Within ML-r2SCAN, the Nb-Ni-Au compound NbNi4Au (F-43m) is found to have an elastic shear modulus of 108 GPa. Within ML-r2SCAN, Ba2Rh4Ge5 (Cmcm) is found to have a bulk modulus of 101 GPa. the Ca-Ni-Bi-Ir compound CaNi2Bi8Ir (Cmc21) was studied in ML-r²SCAN+rVV10, where its Drude plasma frequency equals 2.78 eV. The (10-1) surface of Sc2MnMoO6 (P21/c) (from the bulk band edges) was studied in ML-r²SCAN+U, where its IP equals 4.72 eV. the AlAs(100)/FeAs2(101) interface was studied in ML-r²SCAN+rVV10 with HSE06 band edges, where its valence band offset E_v(AlAs) − E_v(FeAs2) equals -0.40 eV. Within ML-r²SCAN+rVV10, Rh(111) on top of LaPO4(001) (remark: this method failed a lab check) is found to have a work of separation W_sep of 0.95 J m⁻². Within ML-r2SCAN, IrSn2 on β-Ga2O3(001) is found to have an interfacial energy of 1.39 J m⁻². AgCd2ITe2 (Cmc21) was studied in ML-r²SCANh, where its ΔE_f equals -0.51 eV per atom. Within ML-r2SCAN, Bi2SeTe2 (R-3m) is found to have a clamped-ion permittivity ε_∞ computed with the r2SCAN functional of 20.2. the uranium ruthenium bromide URuBr6 (C2/m) was studied in ML-r²SCAN+U+rVV10, where its hole eff. mass equals 5.4 m_e. Within ML-r2SCAN, the W-Co compound W4Co15 (P63/m) is found to have a bulk modulus of 243 GPa. Within ML-r2SCAN, Mg15Se11Te4 (P3m1) is found to have an average linear thermal expansion coefficient at 300 K of 6.0 ×10⁻⁶ K⁻¹. amorphous Cr56Al31Ba13 oxide was studied in ML-r²SCAN+rVV10 (remark: a learned potential made the glass), where its Young's modulus equals 54 GPa. Interstitial H in CuInO2 (P63/mmc) was studied in ML-HSE06 (remark: further charges may be stable), where its acceptor level (0/−) above E_v equals 1.73 eV. Within ML-r2SCAN, Al8In2SbW (P4/mmm) is found to have an estimated E_gap of 0.00 eV. Within an ML model of the study of adsorption in HSE06 (starting from r²SCAN+rVV10's structures), a (11-20) slab of As5Sc6Se (R3m) is found to have an E_ads(S) from HSE06 of -1.46 eV.